Estimated by a model fitted to DFT

| compound | functional | remark | ideal work of separation [J/m2] |
|---|---|---|---|
| orthorhombic Ag₃Sn(100) on an orthorhombic CsS(010) substrate | ML-r2SCAN+rVV10 | this method failed a lab check: work of separation | 0.5 |
| Ba(110)–Al-terminated 211 MAX-type Nb₂AlC(0001) interface | ML-r2SCAN+rVV10 | this method has passed no lab check, and failed one on pairs that react | 1.8 |